Output of a DFT surrogate:

amorphous Zn55Ga32Al13 oxide | ML-DFT-r2SCAN (remark: a learned potential made the glass) | dielectric constant κ (static): 11.4
La4Sb2PS in P2/m | ML-r2SCAN+rVV10 | heat of formation: -1.82 eV per atom